Machine-learning estimates, not calculations

When a film of cubic HfW$_2$(111) on tetragonal Bi$_2$OS$_2$(001) is calculated with ML-r²SCAN+rVV10 (remark: this method failed a lab check: work of separation), the work of separation is 3.29 J/m².

We ran ML-r²SCAN+rVV10 on a film of hexagonal WC(10$\bar{1}$0) on orthorhombic NiFe$_2$O$_4$(100) [spinel (110)] (remark: this method failed a lab check: work of separation) and found that its work of separation is 1.55 J/m².

When Cmcm CaAg(010) on P63/mmc PdTe(10-11) is calculated with ML-r²SCAN+rVV10, the work of separation is 1.82 J/m².

When a film of orthorhombic SrCaSi(001) on monoclinic Te$_2$O$_5$(100) is calculated with ML-r²SCAN+rVV10, the work of separation is 3.63 J/m².